A fitted model's guesses for possibly hypothetical materials (not calculations)

With ML-HSE06, we obtain for CuNpCl5 (space group C2/c) an estimated VBM–CBM gap of 1.9 eV.
With ML-HSE06, we obtain for Al17LiMg6Te32 (space group P-4) an estimated VBM–CBM gap of 2.6 eV.
Calculations on Mo3Te2Se4 (space group P3m1) with ML-HSE06 yield an estimated VBM–CBM gap of 0.8 eV.
Calculations on Ba4Sr6Si14Pt11Rh3 (space group P2/c) with ML-HSE06 yield an estimated VBM–CBM gap of 0.0 eV.
With ML-HSE06, we obtain for AgLa2NaSe4 (space group P2/m) an estimated VBM–CBM gap of 2.1 eV.
Calculations on Mg16O32PoSi7 (space group P-43m) with ML-HSE06 yield an estimated VBM–CBM gap of 4.6 eV.
With ML-HSEsol, we obtain for Cd3Ge4MgP8 (space group C2) an estimated VBM–CBM gap of 1.9 eV.
With ML-HSE06, we obtain for Ga7InSb8 (space group I4/m) an estimated VBM–CBM gap of 0.5 eV.
Calculations on K2SeTe (space group Pnma) with ML-HSE06 yield an estimated VBM–CBM gap of 2.1 eV.
With ML-HSE06, we obtain for BeLa4O4Se4Zn (space group P-1) an estimated VBM–CBM gap of 2.9 eV.
Calculations on AgBr4Rb2Tl (space group P2/m) with ML-HSE06 yield an estimated VBM–CBM gap of 3.7 eV.
With ML-HSE06, we obtain for C16H28CoAs2S8 (space group P-1) an estimated VBM–CBM gap of 2.1 eV.
Calculations on CsS16Ti12 (space group Cm) with ML-HSE06 yield an estimated VBM–CBM gap of 0.1 eV.
With ML-HSE06, we obtain for Ag2CdP2S6 (space group I4mm) an estimated VBM–CBM gap of 2.6 eV.
With ML-HSE06, we obtain for Bi3LaO6 (space group P2/c) an estimated VBM–CBM gap of 3.1 eV.
Calculations on C4H3FN2O2 (space group Imma) with ML-HSE06 yield an estimated VBM–CBM gap of 4.2 eV.
Calculations on LaAu5 (space group F-43m) with ML-HSE06 yield an estimated VBM–CBM gap of 0.0 eV.
Calculations on Ca2Nb3O12Rh3Sr (space group P21/m) with ML-HSE06 yield an estimated VBM–CBM gap of 0.0 eV.
Calculations on Ca2K3S6U (space group C2/m) with ML-HSE06 yield an estimated VBM–CBM gap of 2.9 eV.
Calculations on Ca2MoO6W (space group C2/m) with ML-HSE06 yield an estimated VBM–CBM gap of 1.0 eV.
With ML-HSE06, we obtain for B3H3Mg2O9Sr (space group R3m) an estimated VBM–CBM gap of 6.6 eV.
Calculations on Ba4Tb2Nb2Bi5IO19 (space group I4/m) with ML-HSE06 (remark: 4f levels left out) yield an estimated VBM–CBM gap of 2.7 eV.
With ML-HSE06, we obtain for Ba3In4O12Sr3 (space group I-4) an estimated VBM–CBM gap of 2.9 eV.
Calculations on Ba3Ge2P4 (space group C2/m) with ML-HSE06 yield an estimated VBM–CBM gap of 0.0 eV.
Calculations on Ca2S4Ti (space group I4/mmm) with ML-HSE06 yield an estimated VBM–CBM gap of 0.3 eV.
Calculations on BaLi4Pd5Sn (space group P-6m2) with ML-HSE06 with spin-orbit coupling yield an estimated VBM–CBM gap of 0.0 eV.
With ML-HSE06, we obtain for C14H14N4O4 (space group P-1) an estimated VBM–CBM gap of 3.4 eV.
With ML-HSE06, we obtain for BiSTeTl (space group R3m) an estimated VBM–CBM gap of 0.8 eV.
With ML-HSE06, we obtain for Cd5O4(OH)2 (space group P-3m1) an estimated VBM–CBM gap of 1.4 eV.
Calculations on S20H12Br4N2 (space group P21/c) with ML-HSE06 yield an estimated VBM–CBM gap of 2.8 eV.
With ML-QSGW, we obtain for As2BaCa2 (space group Cm) an estimated VBM–CBM gap of 2.8 eV.
Calculations on Ag2Ba5OPt (space group Cmc21) with ML-HSE06 yield an estimated VBM–CBM gap of 0.0 eV.